Estimates for ideal, clean interfaces

La2Si2O7(011) deposited on HfS3(001) / ML-predicted r²SCAN+rVV10 / work per unit area to separate the interface into two free surfaces: 0.3 J/m2
R-3c AlF3(0001) on P21 Te2O5(100) / ML-predicted r²SCAN+rVV10 / work per unit area to separate the interface into two free surfaces: 1.5 J/m2
V3S(100) deposited on TiO2(100) (P4_2/mnm) / ML-predicted r²SCAN+rVV10 (remark: this method failed a lab check: work of separation) / work per unit area to separate the interface into two free surfaces: 2.1 J/m2
YZn(111) deposited on Cr(100) / ML-predicted r²SCAN+rVV10 / work per unit area to separate the interface into two free surfaces: 2.6 J/m2
Cu3Au(111) coating on ZrO2(110) (polar orthorhombic hafnia structure) / ML-predicted r²SCAN+rVV10 (remark: this method failed a lab check: a work of adhesion's change between two substrates) / reversible work per unit area to separate the interface into two free surfaces: 1.2 J/m2
AlGaN2(100) [wurtzite (11-20)] deposited on TeO3(01-12) / ML-predicted r²SCAN+rVV10 / work per unit area to separate the interface into two free surfaces: 3.5 J/m2
Hf2Si(001) deposited on RuAl(100) / ML-predicted r²SCAN+rVV10 / work per unit area to separate the interface into two free surfaces: 6.8 J/m2
Pm(0001) deposited on CaCO3(0001) / ML-predicted r²SCAN+rVV10 (remark: this method failed a lab check: work of separation) / work per unit area to separate the interface into two free surfaces: 1.1 J/m2
LaCuO3(11-20) deposited on CuAlS2(110) / ML-predicted r²SCAN+rVV10 (remark: this method failed a lab check: work of separation) / work per unit area to separate the interface into two free surfaces: 1.9 J/m2
hexagonal Co(0001) deposited on LaBr3(10-10) / ML-predicted r²SCAN+rVV10 (remark: this method failed a lab check: work of separation) / work per unit area to separate the interface into two free surfaces: 0.5 J/m2
NiS(11-20) deposited on Pd(100) / ML-predicted r²SCAN+rVV10 / work per unit area to separate the interface into two free surfaces: 2.4 J/m2
Fm-3m Au(111) on P-421m BaS3(101) / ML-predicted r²SCAN+rVV10 (remark: this method failed a lab check: work of separation) / work per unit area to separate the interface into two free surfaces: 0.9 J/m2
Mg2Si(110) deposited on SnS2(0001) / ML-predicted r²SCAN+rVV10 / work per unit area to separate the interface into two free surfaces: 1 J/m2
SnO2(100) deposited on PtS(101) / ML-predicted r²SCAN+rVV10 / work per unit area to separate the interface into two free surfaces: 0.7 J/m2
BaSnO3(110) deposited on AuI(001) / ML-predicted r²SCAN+rVV10 / work per unit area to separate the interface into two free surfaces: 0.4 J/m2
Ti5Te4(110) deposited on GdTaO4(11-1) / ML-predicted r²SCAN+rVV10 (remark: this method failed a lab check: work of separation) / work per unit area to separate the interface into two free surfaces: 0.5 J/m2